Rough figures, taken from calculations and perturbed at random

monoclinic hafnium dioxide [#14], (Sn$_\text{Hf}$–S$_\text{O}$) defect complex by approximate HSE06 (remark: a level of S_O–Sn_Hf may be missing) => binding energy (Fermi energy at mid-gap, positive if bound) 0.57 eV